Surrogate-model predictions for real and hypothetical materials (not simulated directly).

With ML-HSE06 with spin–orbit coupling, we obtain for Cd0.3125Zn0.6875S/Al0.625Ga0.375N (substrate: GaN(10−10)) (remark: this method failed a lab check) a hole barrier from the first layer into the second of 0.1 eV.

With ML-DFT (r2SCAN), we obtain for a-Zr0.67Si0.15Al0.09Ti0.09O1.96 (remark: a learned potential made the glass) a static dielectric constant of 18.

Calculations on Ba2CaZn3F12 (barium calcium zinc fluoride) (#166) with ML-DFT (r2SCAN) yield a mean electron mass of 0.5 electron masses.

With ML-r2SCAN+rVV10 with HSE06 band edges, we obtain for Ta(110) on MgF2(110) (rutile structure) an electron barrier of 2.6 eV.

Calculations on Y2Ta11Pt7 intermetallic (#71) with ML-DFT (r2SCAN) yield a bulk modulus of 205 GPa.

Calculations on BaSc2TeSe3 (#63) with ML-hybrid DFT (HSE06) yield a predicted band gap of 1.2 eV.

Calculations on a monoclinic TaSb2(001) contact to B3 BeTe(110) with ML-r2SCAN+rVV10 with HSE06 band edges (remark: this method failed a lab check) yield an electron barrier of 1.4 eV.

With ML-r2SCAN+rVV10 with HSE06 band edges, we obtain for Ti(0001) on Mg2SiO4(100) (olivine structure) an electron barrier of 2.1 eV.